Estimated by a model fitted to DFT

* Ni2In3(01-11) [P-3m1]/Co(110) [Fm-3m] interface: estimated r2SCAN+rVV10 work of separation (WoS) 2.7 J/m^2
* Sr3Sn2O7(100) [Cmcm]/AuBr(001) [P42/ncm] interface: estimated r2SCAN+rVV10 work of separation (WoS) 0.34 J/m^2
* W(110) on LiCl(001) (rock salt structure): estimated r2SCAN+rVV10 (remark: this method failed a lab check: a work of adhesion's change between two substrates) interfacial cleavage energy 0.36 J/m^2
* Fm-3m Co(110) on I4/mcm Hf2Si(211): estimated r2SCAN+rVV10 work of separation (WoS) 3.96 J/m^2
* Ti3Al(10-10) [P63/mmc]/SrAl4O7(100) [C2/c] interface: estimated r2SCAN+rVV10 (remark: this method failed a lab check: work of separation) work of separation (WoS) 2.09 J/m^2
* Ba3As2O8(0001) [R-3m]/CaPtF6(01-12) [R-3] interface: estimated r2SCAN+rVV10 work of separation (WoS) 0.35 J/m^2
* HfRu(110) [Pm-3m]/TiAlN2(001) [P4/mmm] [rock salt (100)] interface: estimated r2SCAN+rVV10 work of separation (WoS) 2.62 J/m^2
* CoGe2(110) [Cmce]/GeTe(110) [Fm-3m] interface: estimated r2SCAN+rVV10 (remark: this method failed a lab check: work of separation) work of separation (WoS) 1.45 J/m^2
* Fe3O4(110) [Fd-3m]/FeRh(110) [Pm-3m] interface: estimated r2SCAN+rVV10 work of separation (WoS) 2.57 J/m^2
* Ta2Se3(10-1) [P21/m]/HfZrO4(101) [P-1] [baddeleyite (-101)] interface: estimated r2SCAN+rVV10 (remark: this method failed a lab check: work of separation) work of separation (WoS) 0.74 J/m^2
* Ta5B6(111) [Cmmm]/Al(100) [Fm-3m] interface: estimated r2SCAN+rVV10 work of separation (WoS) 3.22 J/m^2
* CrB(010) [Cmcm]/Co2B(110) [I4/mcm] interface: estimated r2SCAN+rVV10 work of separation (WoS) 5.55 J/m^2